Machine-learning estimates for real and hypothetical materials.

With ML-HSE06, we obtain for Be20Si3Ge8S9N40 (P21) a predicted electronic band gap of 4.1 eV.
With ML-HSE06, we obtain for CuS3O9 (Cc) a predicted electronic band gap of 3.6 eV.
Calculations on germanium ditelluride (Fdd2) with ML-HSE06 yield a predicted electronic band gap of 1.4 eV.
Calculations on NaHf7O16 (P1) with ML-HSE06 yield a predicted electronic band gap of 2.0 eV.
Calculations on RaThP2 (R-3m) with ML-G0W0 with spin-orbit coupling yield a predicted electronic band gap of 0.8 eV.
Calculations on TbGdH2Cl4 (P-6m2) with ML-HSE06 (remark: 4f levels left out) yield a predicted electronic band gap of 5.2 eV.
Calculations on FrIO4 (Pnma) with ML-HSE06 yield a predicted electronic band gap of 4.7 eV.
Calculations on Ba3Hf2S7 (Cmmm) with ML-HSE06+D3 yield a predicted electronic band gap of 1.4 eV.